Machine-learning estimates, not calculations

cubic Si (elemental silicon) in #227, silicon-vacancy-assisted migration of silicon-site bismuth, diamond-cubic, neutral charge state by ML-estimated DFT-HSE06 => migration barrier 1.94 eV
w-aluminium nitride, iron–tungsten defect pair (Fe_Al–W_Al) by ML-predicted DFT-HSE06 => complex binding energy (positive if bound) for n-type limit, E_F = E_c -0.05 eV
wurtzite zinc(II) oxide in #186, aluminum–nickel defect pair (Al_Zn–Niᵢ) by surrogate DFT-HSE06 (remark: shallow levels aren't counted) => double donor level (+2/+1) above E_v 1.67 eV
romarchite (stannous oxide), nitrogen–yttrium defect pair (N_O–Y_Sn) by ML-DFT-HSE06 => complex binding energy (positive if bound) for p-type limit, E_F = E_v 0.33 eV
orthorhombic HfO₂ (hafnium dioxide) in #29, interstitial cobalt (Coᵢ) diffusion, polar orthorhombic, 1- charge state by ML-DFT-HSE06 => migration barrier 1.08 eV
trigonal GeO₂ (germanium oxide) in #152, oxygen-vacancy-assisted migration of oxygen-site bromine, α-quartz, 3+ charge state by estimated DFT-HSE06 => migration barrier 2.79 eV
3C-gallium(III) phosphide, magnesium–vacancy defect pair (Mg_Ga–Va_Ga) by surrogate DFT-HSE06 (remark: shallow levels aren't counted) => double acceptor level (−1/−2) below E_c 1.42 eV
zinc-blende gallium(III) antimonide, titanium–fluorine defect pair (Ti_Ga–Fᵢ) by ML-DFT-HSE06 => complex binding energy (positive if bound) for neutral defects 1.26 eV
hexagonal gallium(III) nitride, germanium–beryllium defect pair (Ge_Ga–Beᵢ) by ML-predicted DFT-HSE06 => complex binding energy (positive if bound) for Ge_Ga⁺¹ + Beᵢ⁺² → (Ge_Ga-Beᵢ)⁺³ -1.04 eV
cubic indium sesquioxide, boron–hydrogen defect pair (B_In–Hᵢ) by ML-estimated DFT-HSE06 => complex binding energy (positive if bound) for neutral defects 0.89 eV
alpha-aluminium oxide in #167, cadmium–zinc defect pair (Cd_Al–Zn_Al) by surrogate DFT-HSE06 => complex binding energy (positive if bound) for Cd_Al⁰ + Zn_Al⁺¹ → (Cd_Al-Zn_Al)⁺¹ 0.28 eV
4H-carborundum, chlorine–cobalt defect pair (Cl_C–Coᵢ) by estimated DFT-HSE06 => complex binding energy (positive if bound) for neutral defects 1.37 eV